Ag2MgSnSe4 in I-42m, #121, Sb atom occupying a Sn lattice site (Sb_Sn), defect formation energy minimized over growth conditions
functional: ML-r2SCAN+rVV10 with HSE06 band edges
remark: further charges may be stable
formation energy (EF = Eg/2): 0.7 eV

U2MgPuO6 in P21/c, #14, O vacancy (V_O), defect formation energy minimized over growth conditions
functional: ML-r2SCAN with HSE06 band edges
remark: further charges may be stable
formation energy (EF = Eg/2): 1.4 eV